Estimates, from a fitted model

Columns: ML-estimated band gap energy [electronvolts]; ML-estimated formation enthalpy per atom [eV/atom]; ML-estimated volume per atom [Å³]; ML-estimated bulk modulus [gigapascals]
GaAs0.44N0.56 is 1.35, -0.41, 15.8, 121
Hf2Ag3As3Se6O25 is 3.84, -1.4, 14.3, 46.8
SrSnS3 is 1.68, -1.3, 23, 59
Bi2Dy2O13SeW2 is 3.10, -2.3, 13.9, 99
Fddd Cs2NbCuS4 is 2.73, -1.2, 31, 20.1
Zn0.81Ga0.19P0.05S0.95 is 3.18, -1.0, 20, 74
VInIr0.16Te1.84O8 is 2.70, -1.6, 13.9, 48.6
Pnma BiDyO9W2 is 3.25, -2.4, 13.9, 102
Ag2BeSnTe4 is 0.91, -0.21, 29, 40.8
S0.04Se0.96 is 1.92, 0.03, 28, 14.6
Ca2O3 is 4.77, -2.7, 13.2, 106
Fe2Ag3S4 is 0.88, -0.36, 19.8, 56
Si0.999S0.001 is 1.15, -0.08, 20, 96
Ba2MnOSe6Ti2 is 1.23, -1.8, 26, 41.4
Bi2Br12Li4Pd is 1.64, -1.1, 28, 18.2
TeS is 1.38, 0.00, 28, 17.0